## ScAuZn4Ge2 (R-3m), (10-14) face
ML-r²SCAN results
γ_surf: 0.75 J/m²